Calculated results with some random noise added

Compound  Symmetry  System  Functional  E_C − ε(+1/0) [eV]
zinc-blende GaAs  F-43m  Zn substituting for Ga adjacent to one As atom in place of a host Ga atom  approximate HSE06  0.74